Estimates, from a fitted model

ML-estimated elastic constant c11 [gigapascals]:
PtAu 310
Ca$_{0.98}$Gd$_{0.02}$F$_{2.0122}$ 160
CaIF 66
PbMg$_{0.12}$Nb$_{0.88}$O$_{3}$ 160
cubic Ir(WO$_{4}$)$_{2}$ (space group P2$_{1}$3) 150
Nb$_{0.23}$Mo$_{0.77}$ 430
Fe7In 190
TiN0.82O0.18 554
Ca$_{0.4}$Sr$_{0.6}$O 190
Rb$_{3}$Si$_{4}$N$_{2}$Cl$_{13}$ 22
Ru0.84Au0.16 (space group P63/mmc) 470
K$_{3}$LiCr$_{2}$O$_{8}$ 52
Ba$_{2}$GeO$_{4}$ 120
Cr0.95Fe0.05 340
Re$_{0.93}$Fe$_{0.07}$ 570
Cd$_{2}$Si 110
Ca(HS)2 48
cubic TiVNi (space group Fm$\bar{3}$m) 230
RbCs$_{3}$S$_{2}$ 27
EuTi$_{0.97}$Nb$_{0.03}$O$_{3}$ 320
Ag4SbF9 66
LuAs12Ru4 230
SCl6 11
AsCl$_{5}$ 13